Estimated by a model fitted to DFT

monoclinic ZrO2 in P21/c, interstitial Cu next to interstitial Li / estimated HSE06 (remark: shallow levels aren't counted) / E_CBM - E(4+/3+) 4.78 eV
ZnO, (P_O–Li_Zn) defect complex / ML-HSE06 (remark: shallow levels aren't counted) / E_CBM - E(5+/4+) 2.18 eV
baddeleyite-type HfO2, (In_Hf–Fe_Hf) defect complex / ML-HSE06 (remark: shallow levels aren't counted) / E_CBM - E(2-/3-) 2.06 eV
4H-SiC in P63mc, Mg on C's site next to O on C's site / ML-predicted HSE06 (remark: shallow levels aren't counted) / E_CBM - E(+/0) 1.96 eV
zinc-blende GaAs in F-43m, Cu on Ga's site next to F on As's site / ML-HSE06 (remark: shallow levels aren't counted) / E_CBM - E(0/2-) 0.03 eV
wurtzite AlN in P63mc, Mg on Al's site next to Mn on Al's site / surrogate HSE06 (remark: shallow levels aren't counted) / E_CBM - E(0/-) 3.76 eV
diamond cubic Si in Fd-3m, interstitial Co next to interstitial Cu / ML-predicted HSE06 (remark: shallow levels aren't counted) / E_CBM - E(2+/+) 0.59 eV
GaN, defect pair of the vanadium interstitial and the Cr interstitial / ML-predicted HSE06 (remark: shallow levels aren't counted) / E_CBM - E(4+/3+) 2.52 eV